Estimates, from a fitted model

Columns: ML-estimated band gap [eV]; ML-estimated highest phonon frequency [meV]; ML-estimated compression modulus [GPa]; ML-estimated Debye θ [kelvins]; ML-estimated volume per atom V₀ [Å³/atom]
ZnCu₂GeO₄, 1.8 93.0 100 333 12.10
KHoZnS₃, 3.3 41.6 36.7 252 24.2
Ti₀.₂₅Mn₀.₇₅O₂, 1.3 96.3 202 704 9.78
Li₃Mg₃Mo₂As₇, 0.67 49.0 57 296 19.72
Ni(Bi₁₉O₂₉)₂, 2.9 77.3 59 233 16.37
Sc₀.₂Y₀.₈CuS₂, 2.2 45.6 72 308 20.2
Ta₀.₈Nb₀.₂Cu₆BiS₈, 1.5 51.4 51 241 20.2
MgMnSe2, 2.9 30.8 52 253 23.3
Si₀.₀₈₄As₀.₈₃₇₅P₀.₀₅₃₅Sb₀.₀₂₅ [Fd3̄m], 0.9 56.8 41.3 256 23.3
S₅Sb₆ [P3₂21], 1.3 36.8 23.3 192 26.4
MoS₃, 1.5 68.3 35.5 277 19.76
Ag₂Cd₃Se₄ [C2/c], 1.2 25.3 47.5 169 25.2
RbCa2(NbO3)5, 3.6 117 98 438 13.62
BaBiTe₂.₈₇Se₀.₁₃, 0.35 18.3 32.4 164 36.0
EuHgGeS4, 2.3 49.1 41.4 211 24.2
Li₂NiPb₃S₈, 1.0 56.0 37.5 212 21.6
As₀.₀₇S₀.₉₃, 2.6 70.7 10.3 190 26.1
Ba2HoTaO6, 4.5 101 156 427 15.05
Cu₄In₅Se₁₀, 1.0 26.2 51 216 24.6
LiSc₀.₁Ga₀.₉Se₂O₆, 5.3 109 45.1 355 12.93
Sm₂CoO₄, 2.9 79.3 146 387 12.95
NbBiIrO₆, 1.4 101 150 346 12.77
SrVO₂(AsO₄), 2.7 112 92 439 12.94
BaTi₂P₂O₁₀, 3.3 146 75 497 13.05